Neural-network predictions for materials that may not exist (not first-principles results):

Calculations on glassy Si0.64Al0.21Ba0.08Mg0.07O1.745 with ML-r2SCAN+rVV10 (remark: a learned potential made the glass) yield an elastic modulus (E) of 70 GPa.